Estimated by a model fitted to DFT

Within surrogate r²SCAN+rVV10, Ti(101̄1) deposited on hexagonal CuAlO₂(101̄0) (remark: this method failed a lab check: work of separation) is found to have a work of interfacial separation of 3.2 J m⁻².
Within surrogate r²SCAN+rVV10, NbO(110) deposited on Mg₂Sn(111) (remark: this method failed a lab check: work of separation) is found to have a work of interfacial separation of 1.4 J m⁻².